The following values are all machine-learning estimates of the named functional's results, rather than calculations or measurements. Some random noise has been added.

The value we adopt for the ML-estimated HSE06 hybrid DFT complex binding energy for neutral defects (energy cost of separating the pair) of In_{Sr}-V_{Sr} in tetragonal TiSrO3 (I4/mcm) is 2.6 eV.
The short answer is that the ML-estimated HSE06 hybrid DFT E<sub>b</sub> (neutral pair from neutral constituents, positive means attraction) for a N<sub>O</sub>-Ru<sub>i</sub> pair in wurtzite zinc oxide is 2.6 eV.
With ML-estimated HSE06 hybrid DFT, the binding energy (positive if they attract) (between neutral defects) for Li on Mg's site next to interstitial B in MgO (Fm-3m) is about 5.0 eV.
For the E_bind (positive means attraction) for neutral defects of the (Cuᵢ–Te_O) defect complex in cuprite red copper oxide, ML-estimated HSE06 hybrid DFT yields about 0.62 eV.
The ML-estimated HSE06 hybrid DFT value of the complex binding energy (energy cost of separating the pair) for neutral pair from neutral constituents for the complex formed by F at an interstitial site and H at an interstitial site in rhombohedral lanthanum aluminium oxide is 4.3 eV.
[ML-estimated HSE06 hybrid DFT] The Eb (neutral pair from neutral constituents, energy released on pairing) for a vacancy–N defect pair (V_B–N_i) in B1 N1 (F-43m, cubic) is 6.5 eV.
Next is Cl on As's site next to Mg on In's site in CuAu-I ordered InGaAs2 (P-4m2, an ordered alloy), where ML-estimated HSE06 hybrid DFT puts the binding energy (positive if they attract) (between neutral defects) at 1.7 eV.
Based on ML-estimated HSE06 hybrid DFT, the binding energy (positive if they attract) (between neutral defects) for Pt_i-Nb_Sr in antiferrodistortive SrTiO3 is estimated at about 1.95 eV.
The ML-estimated HSE06 hybrid DFT functional places the E$_{b}$ (> 0 is attractive) for neutral defects for As on O's site next to interstitial Mo in bixbyite In2O3 (Ia-3) at 1.7 eV.
Property: binding energy (positive = bound) for neutral pair from neutral constituents; system: a complex of C at an interstitial site and a Ba-for-Ca substitution in fluorite CaF2; ML-estimated HSE06 hybrid DFT value: 1.5 eV.
Applied to Te on O's site next to interstitial O in α-quartz SiO2 (P3221), ML-estimated HSE06 hybrid DFT gives the binding energy (positive if they attract) (between neutral defects) as 1.7 eV.
Using ML-estimated HSE06 hybrid DFT, we find that the binding energy of the complex for neutral pair from neutral constituents (positive means attraction) for the Ni-Ge pair (Ni_i–Ge_Si) in sinoite (Si2N2O) is about 1.0 eV.
For the pairing energy (neutral pair from neutral constituents, energy released on pairing) for a palladium atom occupying a boron lattice site adjacent to the oxygen interstitial in c-BN, the ML-estimated HSE06 hybrid DFT value is 1.74 eV.
Result for the (V$_\text{La}$ + Sc$_\text{La}$) complex in hexagonal La$_{2}$O$_{3}$, ML-estimated HSE06 hybrid DFT level, binding energy (energy cost of separating the pair) for neutral defects: 0.14 eV.
Our ML-estimated HSE06 hybrid DFT estimate of the complex binding energy (neutral defects, isolated defects minus complex) for the Be_{Mo}–Y_{Mo} pair in 2H-molybdenum disulfide is 0.8 eV.
We consider the tungsten–selenium complex (W$_{\mathrm{i}}$–Se$_{\mathrm{O}}$) in cassiterite (SnO$_2$), for which the ML-estimated HSE06 hybrid DFT binding energy of the complex (energy cost of separating the pair) for neutral defects is 0.42 eV.
Evaluating the pairing energy (positive if bound) for neutral pair from neutral constituents for Br replacing O complexed with Sb replacing O in α-stannous oxide with ML-estimated HSE06 hybrid DFT gives about 0.6 eV.
For interstitial Hf next to interstitial Hf in 4H-SiC (P63mc), the ML-estimated HSE06 hybrid DFT pair binding energy for neutral defects (positive means attraction) is 2.69 eV.
